Machine-learning estimates, not calculations

## 4H-SiC, Pt-In pair (Pt_C–In_C)
estimated HSE06 results
pairing energy (Fermi level at the conduction band minimum, energy cost of separating the pair): -0.01 eV

## wurtzite ZnO [P63mc], vacancy of O next to interstitial Cu
estimated HSE06 results
pairing energy (neutral pair from neutral constituents, energy cost of separating the pair): 0.67 eV

## rhombohedral perovskite AlLaO3, Fe-Cu pair (Fe_Al–Cu_La)
ML-HSE06 results
pairing energy (Fermi level at the conduction band minimum, energy cost of separating the pair): 0.03 eV

## bixbyite In2O3 [Ia-3, no. 206], He_i migration, 2+ charge state
surrogate r2SCAN results
migration barrier: 1.16 eV

## cubic GaSb, C-Si pair (C_i–Si_Ga)
ML-HSE06 results
pairing energy ((Si_Ga–C_i)⁻¹ from Si_Ga⁺¹ + C_i⁻², energy cost of separating the pair): 1.08 eV

## tetragonal ZrO2 [P42/nmc, no. 137], diffusion of Zr-site Be via Zr vacancies, 6- charge state
ML-HSE06 results
migration barrier: 2.28 eV

## hexagonal La2O3 [P-3m1], F on O's site next to Zr on La's site
estimated HSE06 results
pairing energy ((F_O–Zr_La)⁻² from F_O⁻¹ + Zr_La⁻¹, energy cost of separating the pair): 0.32 eV

## zinc-blende GaAs, Cl-Te pair (Cl_i–Te_As)
ML-estimated HSE06 results
pairing energy (Fermi level in the middle of the gap, energy cost of separating the pair): 0.42 eV

## rock-salt MgO, N-I pair (N_O–I_O)
ML-predicted HSE06 results
pairing energy ((I_O–N_O)⁺¹ from I_O⁺¹ + N_O⁰, energy cost of separating the pair): 0.48 eV

## rutile TiO2 [P42/mnm, no. 136], Mn_i migration, 3+ charge state
surrogate r2SCAN results
migration barrier: 1.02 eV

## wurtzite GaN [P63mc], vacancy of Ga next to interstitial Li
estimated HSE06 results
pairing energy (Fermi level at the valence band maximum, energy cost of separating the pair): 0.37 eV

## diamond-cubic Ge, Mn-Pt pair (Mn_i–Pt_Ge)
estimated HSE06 results
pairing energy ((Pt_Ge–Mn_i)⁰ from Pt_Ge⁻¹ + Mn_i⁺¹, energy cost of separating the pair): 1.33 eV

## Si-I, Cu-vacancy pair (Cu_i–V_Si)
surrogate HSE06 results
pairing energy ((V_Si–Cu_i)⁻¹ from V_Si⁻² + Cu_i⁺¹, energy cost of separating the pair): 2.03 eV

## HfZrO4 [Pc], Ga on Hf's site next to P on Hf's site, an ordered alloy
surrogate HSE06 results
remark: shallow levels aren't counted
(+2/+1) thermodynamic transition level above the valence band edge: 0.59 eV

## monoclinic HfO2 [P21/c], Sr on Hf's site next to interstitial vanadium (V, which isn't a vacancy)
estimated HSE06 results
pairing energy (Fermi level in the middle of the gap, energy cost of separating the pair): 1.5 eV

## bulk 2H-MoS2 [P63/mmc, no. 194], Si_i migration, 2- charge state
ML-HSE06 results
migration barrier: 1.12 eV